Estimated by a model fitted to DFT

compound, method, remark, W_sep [J m-2]
Au(001)/NiSi2(110), ML-predicted r2SCAN+rVV10, "this method has passed no lab check, and failed one on pairs that react", 2.5
AlF3(01-12) with a Nb5Si3(110) overlayer, ML-predicted r2SCAN+rVV10, this method failed a lab check: work of separation, 0.9
Nb3Se4(10-10) with a Mo3B2(201) overlayer, ML-predicted r2SCAN+rVV10, -, 2.1
Si(111) with a CsS(010) overlayer, ML-predicted r2SCAN+rVV10, -, 0.9
Ca(100) with a PtGe(001) overlayer, ML-predicted r2SCAN+rVV10, -, 2.3
Al(001) on InTaO4(−111) (wolframite structure), ML-predicted r2SCAN+rVV10, this method failed a lab check: a work of adhesion's change between two substrates, 1.5
Cu2CdSiTe4(103) with an Al(100) overlayer, ML-predicted r2SCAN+rVV10, this method failed a lab check: work of separation, 0.8
SrPd5(10-10) with a Ti3AlC2(0001) overlayer, ML-predicted r2SCAN+rVV10, -, 5